Machine-learning estimates, not calculations

1. B2 NdHg (111)/orthorhombic Nb3B4 (001) junction: estimated r²SCAN+rVV10 work of separation (WoS) 2.81 J m⁻²
2. cubic YZn (100)/L12 VRh3 (100) junction: estimated r²SCAN+rVV10 work of separation (WoS) 4.12 J m⁻²
3. face-centered cubic Au (100)/α-SrBr2 (001) junction: estimated r²SCAN+rVV10 (remark: this method failed a lab check: work of separation) work of separation (WoS) 0.55 J m⁻²
4. cubic LaSe (100)/hexagonal Sm (0001) junction: estimated r²SCAN+rVV10 work of separation (WoS) 1.34 J m⁻²